Approximate values from a learned model.

ML-r2SCAN+rVV10 predicts that the corundum-structured In$_2$O$_3$(11$\bar{2}$0)–Ce(001) interface (remark: this method failed a lab check) has an interfacial cleavage energy of 3.52 J/m^2.
ML-r2SCAN+rVV10 predicts that the polar orthorhombic hafnia-structured HfO$_2$(100)–TiAl(101) interface (remark: this method failed a lab check) has an interfacial cleavage energy of 1.99 J/m^2.
ML-r2SCAN+rVV10 predicts that the ScPO$_4$(100)–Ti(0001) interface (remark: this method failed a lab check) has an interfacial cleavage energy of 1.63 J/m^2.
ML-r2SCAN+rVV10 predicts that the Ti-terminated Ti$_2$AlC(0001)–Ga(010) interface (remark: this method failed a lab check) has an interfacial cleavage energy of 3.71 J/m^2.
ML-r2SCAN+rVV10 gives the VN(001)–Zr(0001) interface (remark: this method failed a lab check) an interfacial cleavage energy of 3.24 J/m^2.
ML-r2SCAN+rVV10 gives the ScPO$_4$(100)–In(101) interface (remark: this method failed a lab check) an interfacial cleavage energy of 0.41 J/m^2.
ML-r2SCAN+rVV10 predicts that the LiCl(001)–Pd(111) interface (remark: this method failed a lab check) has an interfacial cleavage energy of 0.59 J/m^2.
ML-r2SCAN+rVV10 gives the B-terminated ScB$_2$(0001)–Pd(001) interface (remark: this method failed a lab check) an interfacial cleavage energy of 4.97 J/m^2.
ML-r2SCAN+rVV10 gives the ZrSiO$_4$(101)–Ti(0001) interface (remark: this method failed a lab check) an interfacial cleavage energy of 2.37 J/m^2.
ML-r2SCAN+rVV10 gives the VN(001)–CuZn(110) interface (remark: this method failed a lab check) an interfacial cleavage energy of 1.51 J/m^2.
ML-r2SCAN+rVV10 predicts that the LiNbO$_3$(11$\bar{2}$0)–Al(111) interface (remark: this method failed a lab check) has an interfacial cleavage energy of 1.15 J/m^2.
ML-r2SCAN+rVV10 predicts that Re(0001) on HfO2(001) (tetragonal zirconia structure) (remark: this method failed a lab check) has an interfacial cleavage energy of 1.56 J/m^2.
ML-r2SCAN+rVV10 predicts that the MoO$_2$(010)–Ta(110) interface (remark: this method failed a lab check) has an interfacial cleavage energy of 3.75 J/m^2.
ML-r2SCAN+rVV10 gives the Sr-terminated SrMoO$_3$(001)–RuAl(110) interface (remark: this method failed a lab check) an interfacial cleavage energy of 1.35 J/m^2.
ML-r2SCAN+rVV10 gives the CaWO$_4$(112)–Li(110) interface (remark: this method failed a lab check) an interfacial cleavage energy of 1.04 J/m^2.
ML-r2SCAN+rVV10 gives NiAl(110) on BaWO4(001) (scheelite structure) (remark: this method failed a lab check) an interfacial cleavage energy of 0.60 J/m^2.
ML-r2SCAN+rVV10 gives the LiF(001)–Hf(0001) interface (remark: this method failed a lab check) an interfacial cleavage energy of 0.41 J/m^2.
ML-r2SCAN+rVV10 gives the SnO(001)–CuAu(101) interface (remark: this method failed a lab check) an interfacial cleavage energy of 1.12 J/m^2.
ML-r2SCAN+rVV10 predicts that Pb(001) on ThO2(110) (fluorite structure) (remark: this method failed a lab check) has an interfacial cleavage energy of 0.56 J/m^2.
ML-r2SCAN+rVV10 predicts that the TiO2-terminated SrTiO$_3$(001)–Au(111) interface (remark: this method failed a lab check) has an interfacial cleavage energy of 0.84 J/m^2.
ML-r2SCAN+rVV10 predicts that the Sc$_2$Si$_2$O$_7$(110)–Ir(111) interface (remark: this method failed a lab check) has an interfacial cleavage energy of 0.99 J/m^2.
ML-r2SCAN+rVV10 predicts that Zr(0001) on Ti-ended Ti5Si3(0001) (Mn5Si3 structure) (remark: this method failed a lab check) has an interfacial cleavage energy of 3.43 J/m^2.
ML-r2SCAN+rVV10 predicts that the MgTiO$_3$(10$\bar{1}$4)–Tl(0001) interface (remark: this method failed a lab check) has an interfacial cleavage energy of 0.46 J/m^2.
ML-r2SCAN+rVV10 predicts that the CdF$_2$(111)–Rh(111) interface (remark: this method failed a lab check) has an interfacial cleavage energy of 0.91 J/m^2.